Estimates, from a fitted model

Assume the ML-estimated modulus of compression of V₆H₂Pb₄Te₃O₂₆ is 93 gigapascals.
Slide 4: calcium erbium sulfide (CaEr₂S₄) at a glance
ML-estimated bandgap: 2.89 electron volts
Update: RbAg₂Se₄P (I4̄2m) ML-estimated band gap is 1.7 eV.
Ho₃Ir₆Te₄Os₂ exhibits an ML-estimated formation energy of -0.61 eV per atom.
The ML-estimated bulk modulus of Li₁.₈Na₀.₂S (lithium sodium sulfide) takes the value 40.2 GPa.
Specification: ML-estimated static dielectric constant of LiZnF₃ (lithium zinc fluoride), 7.8
Subject: Zr₂.₃₉Ni₂Ge₀.₆₁ (zirconium nickel germanide) ML-estimated Young's modulus
Hi, the value is 148 GPa.
> what's the room-temperature ML-estimated band gap energy of Li3AlP1.8As0.2?
2.23 electron-volts